FeBiBa2S5 (space group No. 62), neutral bismuth vacancy, Bi-rich regime / ML-r²SCAN+rVV10 / E_form: 2.87 eV